These calculated values have been blurred a little, so none is exact.

With approximate HSE, the binding energy (positive if they attract) (between neutral defects) for a vacancy of O next to a vacancy of Si in Si2N2O (Cmc21) (remark: v_Si can rearrange into a lower defect) is about 3.02 eV.
What does approximate HSE give for the binding energy (positive if they attract) (between neutral defects) of a nearest-neighbor H_i–H_i pair in 3C-silicon carbide? about 2.3 eV.
Density functional theory with approximate HSE puts the transition level below conduction band (+1/0) for a nearest-neighbor Zn_In–V_In pair in cubic indium(III) oxide (remark: the host may rearrange around Zn_In–v_In(+1); the host may rearrange around Zn_In–v_In(0)) at about 2.35 eV.
Using approximate r²SCAN, we find that the segregation energy at the deepest site for Pd with Tl in solid solution (400 K) is 0.0 eV.
[approximate HSE06 + SOC] The segregation energy from the bulk for substitutional Sb on the Si site (site 1, 4 Ti and 3 Ge neighbors) in the amorphous Ti0.62(Si,Ge)0.38 contact film on Si0.5Ge0.5 (sample 3) is -0.57 eV.
Based on approximate HSE06 + SOC, the hole barrier from the first layer into the second for Si0.21875Ge0.78125/Si0.59375Ge0.40625 on Si0.96875Sn0.03125(001) is estimated at about 0.54 eV.
We consider Au with Ir in solid solution (700 K), for which the approximate r²SCAN free energy of segregation to grain boundaries is -0.06 eV.
System: a nearest-neighbor N_O–H_i pair in monoclinic zirconium dioxide; functional: approximate HSE; binding energy (positive if they attract) (Fermi level at mid-gap): 0.96 eV.
Approximate r²SCAN predicts the segregation energy at the deepest site for Au with Rh in solid solution (550 K) to be about -0.1 eV.
Approximate r²SCAN predicts the migration barrier (within the (0 0 1) plane) for diffusion of interstitial boron in hexagonal cobalt (P63/mmc, hcp) to be 0.69 eV.
For a nearest-neighbor V_Be–H_i pair in wurtzite beryllium oxide (P63mc), we find the approximate PBE0 binding energy (positive if they attract) (v_Be(-1) + H_i(+1) → v_Be–H_i(0)) to be 3.15 eV.
Approximate HSE | the In0.5Al0.5As/In0.5Ga0.5As(001) heterojunction with an interfacial F interstitial (sheet concentration of 1.44×10¹⁴ atoms/cm²) | energy relative to the main interface site (as an interstitial, in the interior of In0.5Ga0.5As) | about 0.73 eV
System: a Ta3Ir/a-ZrO2 stack (remark: a learned potential made the glass); functional: approximate r²SCAN; unrelaxed work of separation: about 4.01 J/m².
In the case of Si-site Sb at the junction of amorphous Ti0.50Si0.50 with Si (wide sample no. 6, plane 1, site no. 5, local environment: 1 Ti, 4 Si), the shift of the electron barrier from approximate HSE06 + SOC is about -0.12 eV.
The table lists the approximate HSE binding energy (positive if they attract) (v_Si(0) + F_i(-1) → v_Si–F_i(-1)) for a nearest-neighbor V_Si–F_i pair in silicon-I as about 2.98 eV.
When a nearest-neighbor Ag_Cd–As_Te pair in zinc-blende cadmium telluride (F-43m) (remark: the host may rearrange around Ag_Cd–As_Te(0)) is treated with approximate HSE, the binding energy (positive if they attract) (between neutral defects) is 0.7 eV.
Approximate r²SCAN predicts the transition level above valence band (+1/0) for a nearest-neighbor Li_Ga–Si_Ga pair in wurtzite gallium nitride to be -0.1 eV.
Property: migration barrier (along [1 1 0]); system: Ni migration by the vacancy mechanism in TiSi2 (Fddd, C54, on Ti's site, paired with a vacancy of Ti); approximate r²SCAN value: 3.77 eV.
